Formula; Space group; Case; Functional; Result
TiTa2Ge2; P4/mbm; (210) facet; ML-DFT-r2SCAN; electron work function 4.35 eV
perovskite MnCaO3; Pnma; (101) facet; ML-r2SCAN+U; specific surface energy 1.47 J/m²